| Compound | Space group | Functional | Effective hole mass [m₀] |
|---|---|---|---|
| Cs₂GdO₄Sc | P3̄m1 | ML-r2SCAN+rVV10 | 3.8 |